Estimates for ideal, clean interfaces

compound, theory, work of separation [J/m²]
cubic Nb₃Sn(100) on top of B1 HoS(100), surrogate r2SCAN+rVV10, 2.1